# Output of a DFT surrogate for possibly hypothetical materials

Q: What does ML-hybrid DFT (HSE06) give for U$_{3}$CoPb$_{2}$O$_{12}$ (No. 8)?
A: The electronic part of the relative permittivity (ε$_{el}$) is 5.12.